Neural-network predictions for materials that may not exist.

[an ML model of a dielectric-dependent hybrid with spin–orbit coupling] LaLu0.75Y0.25O3/NaNbO3 heterostructure, (001) orientation, at the in-plane lattice constant of SrTiO3 (remark: this method failed a lab check): conduction band step from LaLu0.75Y0.25O3 to NaNbO3 = -3.64 eV
[ML-r2SCAN] SrBePo3O8 (space group P422), at 300 K: lattice thermal conductivity without isotope scattering = 1.44 W/(m K)
[ML-PBEsol] Ti5Ta3SnO(100) (space group C222_1): γ_surf = 2.18 J m⁻²
[ML-r2SCAN+rVV10 with HSE06 band edges] BaMg2As2(0001)/CaZrO3(001) heterostructure, lattice match 2: valence band step from CaZrO3 to BaMg2As2 = 3.24 eV
[ML-HSE06] RhGaTe4S8 (space group F-43m): predicted energy band gap = 0.62 eV
[ML-r2SCAN] PtZn/AlAs(110): interfacial energy per unit area (γ_int) = 0.69 J m⁻²
[ML-r2SCAN] KLiLa2Rh2O8 (space group P4mm): predicted energy band gap = 0.00 eV
[ML-r2SCAN] SrZnO2 (space group P-1): static dielectric constant ε0 = 11.7
[ML-HSE06] NaSmSe2 (space group R-3m), Tb substituting for Na (remark: further charges may be stable; 4f levels left out): charge-state transition level (+/0) referenced to the VBM = 2.56 eV
[ML-HSE06 with spin–orbit coupling] In0.125Al0.875As/Ge0.90625Si0.09375 on Si(001) (remark: this method failed a lab check): conduction band step from In0.125Al0.875As to Ge0.90625Si0.09375 = 0.21 eV
[ML-r2SCANh] Ca3ZrO5 (space group P21) (remark: without LO-TO splitting): maximum zone-center phonon frequency (no LO-TO splitting) = 699 cm^-1
[ML-r2SCAN] TbO(OH) (space group Pnma), (100) surface plane (remark: 4f levels left out): IP = 5.76 eV
[ML-r2SCAN] Mg6Ga4SiAsRh6 (space group I-4m2): bulk elastic modulus = 115 GPa
[ML-HSE06] K2FeTiO4 (space group Pca21), (110) surface, from the bulk band edges: IP = 3.52 eV
[an ML model of the study of a defect (r2SCAN, against HSE06's band edges)] Cs3KRe2N6 (space group Cmc2_1), W substituting for Re (remark: further charges may be stable): ΔEf of the defect at midgap under optimal growth conditions for its formation = 1.22 eV
[ML-r2SCAN+rVV10 with HSE06 band edges] monolayer Bi2Se3 supported on NiTe2 (remark: this method failed a lab check): n-type Schottky barrier = -0.62 eV
[ML-r2SCAN+rVV10 with HSE06 band edges] film of Mo(110) on MgTiO3(01-12), lattice match 3 (remark: this method failed a lab check): n-type Schottky barrier = 1.10 eV
[ML-r2SCAN+rVV10] RaHfSe3 (space group Fmm2): predicted energy band gap = 0.68 eV
[ML-r2SCAN+rVV10] Sn2Te3 (space group P-3m1): ħω_p = 3.21 eV
[ML-r2SCAN+U] Fe(NO3)2 (space group Pbca): CBM effective mass = 8.5 m₀
[ML-r2SCAN+rVV10] film of MoP(10-11) on NaYS2(10-14) (remark: this method failed a lab check): W_sep = 1.28 J m⁻²
[ML-r2SCAN] Os/BP(110): interfacial energy per unit area (γ_int) = 2.36 J m⁻²
[ML-r2SCAN] Rb2Ba2ScIO10 (space group R-3): ΔEf = -1.97 eV per atom
[ML-r2SCAN] Ca2Ni3Rh (space group R-3m): ħω_p = 3.50 eV